Properties predicted by machine learning for materials that may not exist.

[ML-r2SCAN with HSE06 band edges] Nb3Au on CdZnTe2(001) (remark: this method failed a lab check): Ec − EF at the interface = 0.8 eV
[ML-r2SCAN with HSE06 band edges] ErPt₃ deposited on Si(001), with Ge segregated at the interface (remark: this method failed a lab check; 4f levels left out): Ec − EF at the interface = 0.6 eV
[ML-r2SCAN with HSE06 band edges] Sc₅Si₃ deposited on c-BN(001) (remark: this method failed a lab check): Ec − EF at the interface = 3.2 eV
[ML-r2SCAN with HSE06 band edges] Ti₃Pt deposited on AlGaAs₂(001) (remark: this method failed a lab check): Ec − EF at the interface = 0.8 eV